Surrogate-model predictions

Mg(0001)/Zr-terminated ZrB2(0001) / estimated r²SCAN+rVV10 (remark: this method has passed no lab check, and failed one on pairs that react) / work of separation 2.39 J/m^2
Pb(001) on Nb2C(0001) (anti-CdI2 structure) / estimated r²SCAN+rVV10 (remark: this method has passed no lab check, and failed one on pairs that react) / work of separation 2.56 J/m^2
Cu(111) on MoSi2(101) (molybdenum disilicide structure) / estimated r²SCAN+rVV10 (remark: this method has passed no lab check, and failed one on pairs that react) / work of separation 3.49 J/m^2
Zr(0001)/NiSi(111) / estimated r²SCAN+rVV10 (remark: this method has passed no lab check, and failed one on pairs that react) / work of separation 4.26 J/m^2
P63/mmc Mg(10-10) grown on Fddd BaAu2P4(001) / estimated r²SCAN+rVV10 (remark: this method failed a lab check: work of separation) / work of separation 1.69 J/m^2
Pnma PtSi(100) grown on Fm-3m ThN(110) / estimated r²SCAN+rVV10 / work of separation 3.01 J/m^2
Pnma NiGe(001) on Fm-3m La(100) / estimated r²SCAN+rVV10 / work of separation 2.89 J/m^2
Pbcm CaNb2O4(010) grown on Pnna BiNbO4(100) / estimated r²SCAN+rVV10 / work of separation 1.71 J/m^2
Fm-3m ScS(100) grown on P63/mcm Hf5Si3(10-10) / estimated r²SCAN+rVV10 / work of separation 2.23 J/m^2
Rh(001) on VC(110) (rock salt structure) / estimated r²SCAN+rVV10 (remark: this method has passed no lab check, and failed one on pairs that react) / work of separation 5.25 J/m^2
Pm-3n V3Sb(110) grown on Fm-3m NaBr(110) / estimated r²SCAN+rVV10 (remark: this method failed a lab check: work of separation) / work of separation 0.83 J/m^2
Pnma PrScO3(001) grown on P4/nmm LaCuOSe(102) / estimated r²SCAN+rVV10 / work of separation 1.2 J/m^2
Im-3m W(100) grown on I4/mcm Hf2Si(001) / estimated r²SCAN+rVV10 / work of separation 6.03 J/m^2
P4/nmm SrTiN2(001) grown on Pnma InSbS3(001) / estimated r²SCAN+rVV10 / work of separation 0.71 J/m^2
Pmmm KAuO2(010) grown on Fm-3m LiF(100) / estimated r²SCAN+rVV10 / work of separation 0.2 J/m^2
Pnma GaO2H(100) grown on P63/mmc BN(0001) / estimated r²SCAN+rVV10 / work of separation 0.27 J/m^2